These calculated values have been blurred a little, so none is exact

Au_int carrying total charge +1 in zinc-blende AlAs was studied in approximate r2SCAN, where its energy barrier for diffusion (excluding formation) (in all three dimensions) equals 0.09 eV.

Within approximate HSE06, Mo at a W site next to a vacancy on the Se site in bulk 2H-WSe2 is found to have a binding energy of the neutral pair of 0 eV.

Ga on the Hf site paired with N on the O site in HfZrO4 (Pc) (an ordered alloy) was studied in approximate HSE06 (remark: Ga_Hf–N_O(+6) may not be converged; Ga_Hf–N_O(+4) has rearranged away from the named sites), where its transition level above valence band (+6/+4) equals 0.53 eV.

The interstitial Pt atom in charge state 0 in silicon was studied in approximate r2SCAN, where its migration barrier (in all three dimensions) equals 0.51 eV.